1L BiOCl contacted by Ti(10-11) by ML-r2SCAN+rVV10 -> ideal work of separation (unrelaxed) 5.30 J m⁻²
monolayer ZrSe2 on Pt3Sn(111) by ML-r2SCAN+rVV10 -> ideal work of separation (unrelaxed) 0.99 J m⁻²
1L PdS2 contacted by IrO2(110) by ML-r2SCAN+rVV10 -> ideal work of separation (unrelaxed) 0.80 J m⁻²
1L MoSi2N4 contacted by Nb2CS2 by ML-r2SCAN+rVV10 -> ideal work of separation (unrelaxed) 0.33 J m⁻²